| Compound | Symmetry | Method | Hole mass (in the ab plane) [m_e] |
|---|---|---|---|
| Ag₂SbNbO₆ | P4/mmm | ML-r²SCAN | 2.04 |
| CaFeGeB₂S₈ | R3̄ | ML-r²SCAN | 1.93 |
| Ca3Sc2WO9 | P-3m1 | ML-r²SCAN | 1.61 |
| Na₃U₁₈Si₆S₂₈Br₁₄ | P3 | ML-r²SCAN | 22.4 |
| BaSn₂Br₆ | P3̄1m | ML-r²SCAN+rVV10 | 2.44 |
| ordered Mg₀.₅Hg₀.₅Te | P4̄m2 | ML-r²SCAN+rVV10 | 0.64 |
| Ca₅OS₄ | I4̄m2 | ML-r²SCAN | 1.12 |
| Mg2TeSe | P-4m2 | ML-r²SCAN | 0.82 |
| Rb₆ZnO₄ | P6₃mc | ML-r²SCAN | 10.4 |
| TiIrF₆ | R3̄ | ML-r²SCAN | 7.6 |
| LiCd₂AlS₄ | I4̄ | ML-r²SCAN+rVV10 | 1.35 |
| Y₃Ag₃ZrS₈ | R3̄m | ML-r²SCAN+rVV10 | 0.82 |
| HgThV₂O₈ | I4̄m2 | ML-r²SCAN | 4.1 |
| Tl₃ZnMg₂Cl₉ | R3m | ML-r²SCAN+U+rVV10 | 1.51 |
| Cs₃MgCd₂F₉ | P3̄m1 | ML-r²SCAN+rVV10 | 2.47 |
| BaRuF₆ | R3̄m | ML-r²SCAN | 21.4 |